Estimated by a model fitted to DFT

Task: estimate the ML-estimated HSE06 result for a nearest-neighbor pair of a Re_Hf substitution and a lutetium atom occupying a hafnium site in HfO2 in Pca21.
Answer: energy released by the reaction Lu_Hf(-1) + Re_Hf(+1) → Lu_Hf–Re_Hf(0) 0.24 eV

Task: estimate the ML-estimated r2SCAN result for lithium hopping via vacancies in GaP in F-43m (zinc-blende, on Ga's site, paired with a vacancy of Ga, charge -5).
Answer: long-range migration barrier 1.78 eV

Task: estimate the estimated HSE06 result for S substituting for C directly beside the Cd_C substitutional defect in diamond (C).
Answer: reaction energy gain for Cd_C(-1) + S_C(+1) → Cd_C–S_C(0) 5.11 eV

Task: estimate the ML-estimated HSE06 result for the nearest-neighbour pair of Ta on the Y sublattice and the Be-on-Y substitution in bixbyite Y2O3 (remark: shallow levels aren't counted).
Answer: location of ε(-1/-2) above the valence band edge 5.48 eV

Task: estimate the ML-estimated HSE06 result for a nearest-neighbor pair of Ti at an Al site and substitutional Re on the Al sublattice in wurtzite AlN (remark: shallow levels aren't counted).
Answer: location of ε(0/-1) above the valence band edge 4.43 eV

Task: estimate the estimated HSE06 result for a complex of a Mo atom occupying a Cd site and an extra, interstitial Li atom in cubic CdTe.
Answer: binding energy of the complex formed via Mo_Cd(0) + Li_i(+1) → Mo_Cd–Li_i(+1) 0.11 eV

Task: estimate the ML-predicted HSE06 result for Nb on the Zn site beside As replacing a S atom in zinc-blende ZnS.
Answer: complex binding energy, As_S(-1) + Nb_Zn(+1) → As_S–Nb_Zn(0) 0.89 eV

Task: estimate the estimated HSE06 result for As on P's site next to Hf on In's site in cubic InP in F-43m.
Answer: binding energy (Fermi level at the conduction band's bottom) 0 eV

Task: estimate the estimated HSE06 result for a lithium interstitial beside calcium replacing an indium atom in crystalline InGaZnO4, with Ga and Zn ordered in rows.
Answer: equilibrium binding energy at mid-gap 0.5 eV

Task: estimate the ML-estimated HSE06 result for the I-on-O substitution in the first coordination shell of one Be atom in an interstitial position in hexagonal GeO2 (remark: shallow levels aren't counted).
Answer: transition level for +3/+2 relative to the VBM 3.39 eV

Task: estimate the ML-estimated HSE06 result for S_C + V_C complex in charge state +1 in 3C-SiC.
Answer: rate-limiting migration barrier 4.73 eV

Q: What does surrogate HSE06 give for the 1NN complex of the Ga_i defect with one Ni atom in an interstitial position in wurtzite GaN in P63mc?
A: The neutral-state association energy is 0.76 eV.

Task: estimate the ML-HSE06 result for a Hf_O substitution next to a Li interstitial in HfZrO4 in Pc (an ordered alloy).
Answer: binding energy of the pair in charge state +5 -0.21 eV

Task: estimate the ML-HSE06 result for Cu on Ga's site next to P on Ga's site in cubic GaAs.
Answer: energy gain upon Cu_Ga(-2) + P_Ga(+2) → Cu_Ga–P_Ga(0) 1.21 eV

Task: estimate the ML-estimated HSE06 result for Ta on the Si sublattice adjacent to the O vacancy in zircon, ZrSiO4 (remark: shallow levels aren't counted).
Answer: transition level above valence band (0/-1) 5.03 eV

Q: What does ML-predicted HSE06 give for the O-on-Si substitution paired with the V_N defect at nearest-neighbour distance in Si2N2O in Cmc21?
A: The binding energy in the neutral charge state is 3.69 eV.

Q: What does ML-HSE06 give for In at a site normally held by Sn and the Si_Sn substitutional defect side by side in litharge-type SnO?
A: The neutral complex dissociation energy is 0.14 eV.

Task: estimate the ML-predicted HSE06 result for an interstitial Li atom immediately neighbouring F substituting for O in α-quartz SiO2 in P3221.
Answer: binding energy (positive if they attract) (Fermi level at mid-gap) -0.82 eV

Task: estimate the ML-predicted HSE06 result for the B_Al-Cu_i complex in zinc-blende AlAs.
Answer: binding energy of the +1 complex 0.2 eV

Task: estimate the ML-estimated HSE06 result for As on Si's site next to interstitial Fe in silicon.
Answer: binding energy (positive if they attract) (As_Si(+1) + Fe_i(0) → As_Si–Fe_i(+1)) -0.01 eV

Q: What does ML-estimated HSE06 give for Ge on Si's site next to La on Si's site in HfSiO4 in I41/amd (remark: shallow levels aren't counted)?
A: The transition level above valence band (+2/+1) is 0.37 eV.

Q: What does ML-HSE06 give for a single Cu interstitial and a single C atom replacing N side by side in h-BN in P63/mmc (remark: shallow levels aren't counted)?
A: The transition level below conduction band (0/-2) is 0.09 eV.

Q: What does surrogate HSE06 give for a complex of As substituting for O and Zn substituting for Sn in rutile SnO2 (remark: shallow levels aren't counted)?
A: The position of the +5/+3 level above the VBM is 0.75 eV.

Q: What does ML-predicted HSE06 give for a complex of a tin atom occupying a lanthanum site and a lithium atom at an interstitial site in rhombohedral LaAlO3 (remark: shallow levels aren't counted)?
A: The transition level above valence band (+2/0) is 3.69 eV.

Q: What does estimated HSE06 give for the 1NN complex of the Zr_In substitutional defect with an interstitial Fe atom in c-In2O3?
A: The binding energy (positive if they attract) (between neutral defects) is 0.02 eV.

Q: What does ML-HSE06 give for Ta at a site normally held by Zr next to the Al-on-Zr substitution in m-ZrO2 (remark: shallow levels aren't counted)?
A: The energy of the +2/+1 transition above the valence band top is 0.4 eV.

Q: What does ML-HSE06 give for an extra, interstitial H atom beside Cd at a Sc site in bixbyite Sc2O3?
A: The neutral binding energy is 4.96 eV.

Task: estimate the ML-estimated HSE06 result for P atom at an interstitial site with charge +3 in ZnTe (zinc-blende).
Answer: energy barrier for diffusion (excluding formation) 1.19 eV

Task: estimate the surrogate HSE06 result for the Mn interstitial next to the Cu interstitial in rutile TiO2 (remark: shallow levels aren't counted).
Answer: transition level above valence band (+4/+3) 1.6 eV

Task: estimate the ML-estimated HSE06 result for C on Ge's site next to interstitial N in diamond-cubic Ge in Fd-3m.
Answer: pair binding energy for a Fermi level at the conduction band's bottom 0.96 eV

Q: What does estimated HSE06 give for the Cl_S-W_Mo complex in bulk 2H-MoS2?
A: The pair binding energy at total charge 0 is 0.06 eV.

Task: estimate the surrogate r2SCAN result for vacancy-assisted Nb on Al sites (with V_Al) in the -2 charge state in Al2O3 in R-3c (corundum).
Answer: migration energy 2.69 eV